MgGaSnN3 in #9 by ML-r2SCAN -> atomization energy per atom 4.2 eV atom⁻¹
SnTe2 in #43 by ML-r2SCAN+SOC -> r²SCAN bandgap including SOC 0.9 eV